Machine-learning estimates, not calculations

## 2H-MoS2 (P63/mmc), In occupying one Mo site in the first coordination shell of a vacant Mo site
estimated HSE06 results
remark: shallow levels aren't counted
(-2/-3) level measured from the valence band maximum: 0.89 eV

## wurtzite AlN, barium substituting for aluminum next to a N_i interstitial
surrogate HSE06 results
remark: shallow levels aren't counted
transition level above valence band (+1/0): 1.52 eV